# Output of a DFT surrogate for materials that may not exist

With ML-HSE06, we obtain for Na3YBi2Se6 (C2/m, No. 12) a predicted band gap with SOC of 1.77 eV.
With ML-r²SCAN, we obtain for LaMg2CuAg4 (R-3m, No. 166) a predicted band gap with SOC of 0.00 eV.